Surrogate-model predictions

We ran estimated r2SCAN+rVV10 on Ir(110) [Fm-3m] grown on SiO$_2$(110) [I-42d] (remark: this method failed a lab check: work of separation) and found that its work of separation per unit area is 2.05 J/m^2.

When Ta$_2$Se$_3$(10-1) [P2$_1$/m] grown on NaTlO$_2$(10-14) [R-3m] is calculated with estimated r2SCAN+rVV10 (remark: this method failed a lab check: work of separation), the work of separation per unit area is 1.02 J/m^2.

We ran estimated r2SCAN+rVV10 on Y$_4$C$_5$(010) [Pbam] grown on Sr(10-10) [P6$_3$/mmc] and found that its work of separation per unit area is 1.73 J/m^2.

When Pnma YCuS2(001) on R-3m NaInS2(10-11) is calculated with estimated r2SCAN+rVV10, the work of separation per unit area is 0.54 J/m^2.

When HfTe$_3$(001) [P2$_1$/m] grown on GeSe(100) [Pnma] is calculated with estimated r2SCAN+rVV10 (remark: this method failed a lab check: work of separation), the work of separation per unit area is 0.37 J/m^2.

When PtGe$_2$(110) [Pnnm] grown on Ga(111) [Cmce] is calculated with estimated r2SCAN+rVV10, the work of separation per unit area is 1.5 J/m^2.

When Tc(0001) [P6$_3$/mmc] grown on Li$_2$ZrF$_6$(10-10) [P-31m] is calculated with estimated r2SCAN+rVV10 (remark: this method failed a lab check: work of separation), the work of separation per unit area is 0.48 J/m^2.

We ran estimated r2SCAN+rVV10 on ZrRh$_3$(111) [Pm-3m] grown on ZnPtF$_6$(01-12) [R-3] (remark: this method failed a lab check: work of separation) and found that its work of separation per unit area is 1.55 J/m^2.

When Ti$_5$Se$_4$(100) [I4/m] grown on Mo$_2$B(101) [I4/mcm] is calculated with estimated r2SCAN+rVV10, the work of separation per unit area is 2.45 J/m^2.

When Co$_2$B(211) [I4/mcm] grown on HfN(100) [Fm-3m] is calculated with estimated r2SCAN+rVV10, the work of separation per unit area is 3.5 J/m^2.

We ran estimated r2SCAN+rVV10 on LaRu$_2$(111) [Fd-3m] grown on TlBiTe$_2$(01-12) [R-3m] (remark: this method failed a lab check: work of separation) and found that its work of separation per unit area is 2.04 J/m^2.

We ran estimated r2SCAN+rVV10 on P6222 TaGe2(10-11) on P4/nmm ZrS(001) and found that its work of separation per unit area is 1.02 J/m^2.

When C2/m CoGe(110) on C2/m Lu2Si2O7(010) is calculated with estimated r2SCAN+rVV10 (remark: this method failed a lab check: work of separation), the work of separation per unit area is 1.12 J/m^2.

When P-4m2 CdZnTe2(100) [zincblende (110)] on I-4 BPO4(100) is calculated with estimated r2SCAN+rVV10, the work of separation per unit area is 0.44 J/m^2.

We ran estimated r2SCAN+rVV10 on 4H SiC(10-10) grown on Ba$_3$In$_2$O$_6$(001) [I4/mmm] and found that its work of separation per unit area is 1.46 J/m^2.

We ran estimated r2SCAN+rVV10 on Nb(100) [Im-3m] grown on RhSi(111) [P2$_1$3] and found that its work of separation per unit area is 4.71 J/m^2.